- amorphous ScCo (atomic ratio Sc:Co = 80:20): ML-r²SCAN (remark: a learned potential made the glass) formation energy 0.00 eV/atom
- amorphous HfGeLaO$_x$ (Hf:Ge:La = 44:38:18): ML-r2SCAN+rVV10 (remark: a learned potential made the glass) formation energy -2.98 eV/atom
- amorphous GeAlO$_x$ (Ge:Al = 89:11): ML-r2SCAN+rVV10 (remark: a learned potential made the glass) formation energy -1.84 eV/atom
- amorphous PSiO$_x$ (P:Si = 91:9): ML-r2SCAN+rVV10 (remark: a learned potential made the glass) formation energy -2.26 eV/atom
- amorphous Sn87Nb13 oxide: ML-r2SCAN+rVV10 (remark: a learned potential made the glass) formation energy -1.88 eV/atom
- amorphous Fe–W–Sn (70 at.% Fe, 22 at.% W and 8 at.% Sn): ML-r²SCAN (remark: a learned potential made the glass) formation energy 0.30 eV/atom
- amorphous BaLuO$_x$ (Ba:Lu = 88:12): ML-r2SCAN+rVV10 (remark: a learned potential made the glass) formation energy -2.90 eV/atom
- amorphous Si65Ga22Ge13 oxide: ML-r2SCAN+rVV10 (remark: a learned potential made the glass) formation energy -2.58 eV/atom
- amorphous S oxynitride with 71% N: ML-r2SCAN+rVV10 (remark: a learned potential made the glass) formation energy -0.56 eV/atom
- amorphous tellurium silicon titanium oxide (Si/(Te+Si+Ti) = 0.33, Ti/(Te+Si+Ti) = 0.06): ML-r2SCAN+rVV10 (remark: a learned potential made the glass) formation energy -1.80 eV/atom
- amorphous As–Te–Se (11 at.% As, 30 at.% Te and 59 at.% Se): ML-r2SCAN+rVV10 (remark: a learned potential made the glass) formation energy 0.08 eV/atom
- amorphous SnCaLaO$_x$ (Sn:Ca:La = 56:30:14): ML-r2SCAN+rVV10 (remark: a learned potential made the glass) formation energy -2.41 eV/atom